Provenance: each value below was estimated by a machine-learned model emulating the named method, and none was calculated or measured. Some random noise has been added.

Method: ML-estimated r2SCAN; property: work of separation after relaxation; structure: the Sn(100)/NbO(110) interface after the addition of 3/4 ML of boron (remark: not checked against measurements); value: 1.0 J/m2.
We consider Au(001) deposited over hydrogen at a coverage of 0.44 ML on Si-ended CoSi(111) (remark: not checked against measurements), for which the ML-estimated r2SCAN relaxed work of adhesion is 1.7 J/m2.
The bulk-to-interface transfer energy (dopant energy at the best interface site minus that in the semiconductor) that ML-estimated r2SCAN assigns to the Cd (hcp)/Si(001) heterointerface hosting the Mg_Si substitutional defect (remark: an idealized interface) is -2.51 eV.
Density functional theory with ML-estimated r2SCAN puts the dopant segregation energy for a single gold interstitial in the interfacial region of TiNi2Ga/Si(001) (remark: an idealized interface) at -1.5 eV.
[ML-estimated r2SCAN] The interface segregation energy (referenced to the dopant inside the semiconductor, negative if the best interface site attracts it) for tin substituting for Si at the boundary between Si(001) and a film of PtGe2 (remark: an idealized interface) is about -0.24 eV.
If ML-estimated r2SCAN is used for a single iron interstitial at the Si(001) face beneath a layer of TiSb (remark: an idealized interface), the resulting segregation energy (minimum dopant energy over interface sites minus its energy within the semiconductor) is -2.4 eV.
Evaluating the interface segregation energy for interstitial carbon at the interface between TiAl and Si(111) (remark: an idealized interface) with ML-estimated r2SCAN gives -2.02 eV.
We report the ML-estimated HSE06 binding energy (positive if they attract) (between neutral defects) for the complex formed by Fe at an interstitial site and O at an interstitial site in diamond cubic Si as 1.1 eV.
ML-estimated HSE06 | the Bᵢ–Naᵢ complex in Si (elemental silicon) | pair binding energy (positive if bound) for neutral defects | 2.2 eV
The ML-estimated HSE06 value of the association energy (neutral pair from neutral constituents, energy cost of separating the pair) for the F-P pair (F_C–P_C) in cubic carbon (C) (Fd-3m) is 2.5 eV.
Density functional theory with ML-estimated r2SCAN puts the interface segregation energy (referenced to the dopant inside the semiconductor, negative if the best interface site attracts it) for an extra copper atom between lattice sites at the boundary between Si(111) and a film of Sn (white tin) (remark: an idealized interface) at -1.4 eV.
Result for the copper interstitial at the boundary between SiGe(001) and a film of a-SrO (remark: an idealized interface; a learned potential made the glass), ML-estimated r2SCAN level, bulk-to-interface transfer energy (dopant energy at the best interface site minus that in the semiconductor): -0.8 eV.
For O on Si's site next to interstitial Ta in diamond cubic Si (Fd-3m), the binding energy of the complex (positive means attraction) for neutral pair from neutral constituents at the ML-estimated HSE06 level of theory is 2.6 eV.
The ML-estimated HSE06 functional places the binding energy (positive if they attract) (between neutral defects) for a tungsten dopant on a tin site next to the niobium interstitial in tetragonal SnO at 0.8 eV.
The table lists the ML-estimated r2SCAN best-site segregation energy for substitutional aluminum on the Si site at the buried interface of Cu-covered Si(001) (remark: an idealized interface) as -1.3 eV.
